According to ML-r²SCAN, SmTiSbO6 [P312, #149] has a hole mass of 4.6 m_e.
At the ML-r²SCAN level, Mg3Zn5Cd2Ge5O20 [P63mc, #186] shows a hole mass of 5.5 m_e.